Output of a DFT surrogate for materials that may not exist.

At the ML-r2SCAN meta-GGA level, Sr2NiPdGa4 (Amm2) shows an estimated band-gap energy of 0.00 eV.

According to ML-r2SCAN meta-GGA, amorphous Co48Fe28Mo11Nb13 (remark: a learned potential made the glass; the modulus is about 15% above a fully relaxed glass's) has a Young's modulus of 156 GPa.